Within ML-r2SCAN with HSE06 band edges, an oxygen vacancy defect in ZrSrSi3O9 [P-6c2, no. 188] (remark: further charges may be stable) is found to have an acceptor level (0/−1) above Ev of 6.11 eV. Within ML-DFT-HSE06, Si0.71Y0.29O1.855 glass (remark: a learned potential made the glass) is found to have an estimated electronic gap counting tail states of 5.85 eV. Within ML-DFT-r2SCAN, a Zr2Sc2YC5(001) slab [P-4m2, no. 115] is found to have a surface formation energy of 1.34 J/m^2. Within ML-r2SCAN+rVV10, Fm-3m Pd(111) on P212121 BaSiO3(001) (remark: this method failed a lab check) is found to have a work of separation W_sep of 0.92 J/m^2. Within ML-DFT-r2SCAN, Zr2Rh on ZnO(10-10) is found to have an interface energy of -4.07 J/m^2. Within ML-DFT-r2SCAN, Ga and Pd on each other's sites in YPd2Ga [Pnma] (charge: 0) is found to have an antisite pair formation energy (nearby sites) of 1.03 eV. Within ML-r2SCAN+rVV10 with HSE06 band edges, I-42d AgInTe2(110) with a P63/mmc Tc(10-11) overlayer (remark: this method failed a lab check) is found to have a Schottky barrier height for electrons of -0.15 eV. MnTiHfGeSb2 [Pnma, no. 62] was studied in ML-DFT-r2SCAN, where its compression modulus equals 93 GPa.